Estimated by a model fitted to DFT

formula, space group, system, theory, remark, result
InGaAs2, P-4m2, "migration of interstitial Co, ordered zinc-blende, charge +2", ML-r2SCAN, -, migration energy 0.43 eV
Si-I, -, nearest-neighbour pair of Ga at a site normally held by Si and Pd on the Si sublattice, ML-HSE06, -, binding energy of the neutral pair 1.16 eV
β-Ga2O3, C2/m, "S on O's site next to interstitial vanadium (V, which isn't a vacancy)", estimated HSE, -, binding energy (positive if they attract) (S_O(0) + vanadium_i(+2) → S_O–vanadium_i(+2)) -0.06 eV
bixbyite In2O3, Ia-3, W on In's site next to interstitial Na, ML-estimated HSE06, -, association energy for W_In(+3) + Na_i(+1) + e⁻ → W_In–Na_i(+3) -0.65 eV
β-Si3N4, -, single Zr atom replacing Si in the first coordination shell of Mg substituting for Si, estimated HSE06, -, fixed-charge binding energy (q = -2) 0.06 eV
"crystalline InGaZnO4, with Ga and Zn ordered in rows", -, Mg on Zn's site next to interstitial Li, ML-estimated HSE06, -, pair binding energy for a Fermi level at the conduction band's bottom -0.03 eV
wurtzite AlN, P63mc, complex of a vacancy on the N site and a C interstitial, surrogate HSE06, -, neutral-state association energy 3.65 eV
SiC, P63mc, "migration of interstitial S, 4H, charge -2", ML-predicted HSE06, -, migration barrier 1.77 eV
hexagonal La2O3, -, extra Cu atom between lattice sites adjacent to a single Se atom replacing O, ML-estimated HSE06, shallow levels aren't counted, +4/+2 thermodynamic level below the CBM 3.92 eV
baddeleyite-type HfO2, -, Cu at an interstitial site and Ti substituting for Hf on neighbouring sites, estimated HSE06, shallow levels aren't counted, "-2/-3 level, VBM-referenced 5.66 eV"
Cu2O, Pn-3m, "Si migration by the interstitial mechanism, cuprite, charge +4", ML-predicted r2SCAN, -, energy barrier for diffusion (excluding formation) 1.04 eV
alpha-Al2O3, R-3c, "interstitial H next to interstitial vanadium (V, which isn't a vacancy)", estimated HSE06, shallow levels aren't counted, transition level above valence band (0/-1) 7.1 eV